Estimates for ideal, clean interfaces

Q: What does surrogate r2SCAN+rVV10 give for tetragonal CuInSe2(110) covered by hexagonal Zr5Al3C(10-10) (remark: this method failed a lab check: work of separation)?
A: The work of separation is 2.06 J/m^2.

Task: estimate the surrogate r2SCAN+rVV10 result for cubic Mo(110) covered by cubic TiIr3(100).
Answer: work of separation 5.9 J/m^2

Q: What does surrogate r2SCAN+rVV10 give for tetragonal CaCrO4(110) covered by 4H SiC(10-10)?
A: The work of separation is 2.17 J/m^2.

Q: What does surrogate r2SCAN+rVV10 give for hexagonal Sr(10-11) covered by cubic ErAs(100)?
A: The work of separation is 1.16 J/m^2.

Q: What does surrogate r2SCAN+rVV10 give for P-6m2 WC(10-10) on P63/mmc NiSb(10-10)?
A: The work of separation is 1.41 J/m^2.

Task: estimate the surrogate r2SCAN+rVV10 result for tetragonal Cr5B3(001) covered by orthorhombic Ru4Si3(001).
Answer: work of separation 5.29 J/m^2

Q: What does surrogate r2SCAN+rVV10 give for monoclinic HfO2(10-1) covered by orthorhombic Cu2HgSiSe4(110)?
A: The work of separation is 0.55 J/m^2.

Task: estimate the surrogate r2SCAN+rVV10 result for cubic TaRuSb(110) covered by orthorhombic PbO(100).
Answer: work of separation 0.79 J/m^2